Learned estimates of DFT results for known or invented materials (not first-principles results).

NbCrN on Cd2SeTe(110) by ML-r²SCAN with HSE06 band edges (remark: this method failed a lab check) -> barrier height Φ_Bn -0.18 eV
CdSe (000-1)–YGe interface by ML-r²SCAN with HSE06 band edges (remark: this method failed a lab check) -> barrier height Φ_Bn -0.16 eV
GaN (0001)–ReO3 interface by ML-r²SCAN with HSE06 band edges (remark: this method failed a lab check) -> barrier height Φ_Bn 0.26 eV
SiGe (110)–Cr3Si interface by ML-r²SCAN with HSE06 band edges (remark: this method failed a lab check) -> barrier height Φ_Bn 0.61 eV